Machine-learning estimates, not calculations

At the ML-DFT-HSE06 level, Cd on Ge's site next to Lu on Ge's site in α-quartz GeO2 [P3121] shows a binding energy (positive if they attract) (Cd_Ge(0) + Lu_Ge(-1) → Cd_Ge–Lu_Ge(-1)) of 1.1 eV.
According to ML-estimated DFT-HSE06, the Li–N complex (Li_Ga–N_i) in wurtzite GaN [P63mc, no. 186] has a binding energy (positive if they attract) (Li_Ga(0) + N_i(+2) → Li_Ga–N_i(+2)) of 3.71 eV.